Output of a DFT surrogate for possibly hypothetical materials.

crystal & symmetry & case & method & remark & result \\
\hline
InGaSb (In fraction 0.1875)/AlGaAs (Al fraction 0.125) heterojunction grown on GaSb(001) & - & - & ML-HSE06 with spin–orbit coupling & this method failed a lab check & VBO (In0.1875Ga0.8125Sb − Al0.125Ga0.875As) 0.37 eV \\
Al0.4375Ga0.5625Sb/InAs0.9375P0.0625 on InAs(001) & - & - & ML-HSE06 with spin–orbit coupling & this method failed a lab check & VBO (Al0.4375Ga0.5625Sb − InAs0.9375P0.0625) 0.46 eV \\
Pd(Zn) alloy at 750 K & - & - & ML-r2SCAN & - & Gibbs free energy of grain boundary segregation -0.11 eV \\
non-crystalline Al18.3Hf10.6Sc8.5Si5.1O28.7N28.7 & - & - & ML-r2SCAN & a learned potential made the glass & zero-frequency dielectric constant 15.3 \\
SnGeTeSe & R3m, no. 160 & temperature: 300 & ML-r²SCAN+rVV10 & - & Tr(κ_L)/3 of the isotopically pure material at 300 K (BTE, r2SCAN functional) 2.09 W/(m·K) \\
La4Ti3Co2 & P2/m, no. 10 & - & ML-r2SCAN & - & free-carrier plasma frequency 2.11 eV \\
amorphous Sb55W15Se30 & - & - & ML-r²SCAN+rVV10 & a learned potential made the glass & mass density 6.59 g/cm³ \\
CaB2S4 & Pbcn, no. 60 & - & ML-r²SCANh & - & static dielectric constant κ 8.4 \\